{"formula": "film of Cu3NbSe4(100) on K2MgH4(001)", "xc": "ML-r²SCAN+rVV10 with HSE06 band edges", "valence offset (film less substrate) [eV]": 0.11}